Approximate values: calculated results with some random noise added.

For the S_O-Li_Zn associate in ZnO, the E_c − ε(1−/1+) expected from approximate hybrid DFT (HSE06) is about 1.87 eV.
With approximate DFT (r2SCAN), the E(impurity at interface) − E(impurity in bulk Si) for N in place of Si at the interface of GaP on Si(001) (1.69×10¹⁴ per cm²) (remark: another sort of site lies lower) is about -0.51 eV.
If you need the work per unit area to separate the interface into two free surfaces for the SiO2(101) (I-42d)/NaNO3(0001) (R-3c) interface, approximate r²SCAN+rVV10 gives 1.41 J m⁻².
Density functional theory with approximate hybrid DFT (HSE06) puts the maximum saddle-point energy of jumps in which the solute moves for F migration by the vacancy mechanism in Y2O3 (Ia-3, bixbyite, on O's site, paired with a vacancy of O, charge +1) at 1.18 eV.
For a system consisting of B migration by the interstitial mechanism in HfZrO4 (Pc, ordered ferroelectric, charge -1), the approximate DFT (r2SCAN) upper-bound migration barrier for 2D percolation within the (0 1 0) plane is 2.03 eV.
For interstitial H at the Si0.75Ge0.25/Si(110) interface (1.19×10¹⁴ cm⁻²) (remark: the alloy is an ordered stand-in), the energy to transfer the dopant from the Si0.75Ge0.25 interior to the interface expected from approximate hybrid DFT (HSE06) is about 0.04 eV.
